{"compound": "Rb2Ca2USe6", "space_group": "P3_112", "method": "ML-r2SCAN+rVV10", "static dielectric constant": 11}
{"compound": "Zr2Np3Te2Se9", "space_group": "P-1", "method": "ML-r2SCAN and r2SCAN+rVV10", "static dielectric constant": 21}
{"compound": "Y2AgBiMo3O14", "space_group": "P222", "method": "ML-PBE0", "static dielectric constant": 18}
{"compound": "Mn3HgO4", "space_group": "Pmn2_1", "method": "ML-r²SCAN", "static dielectric constant": 13}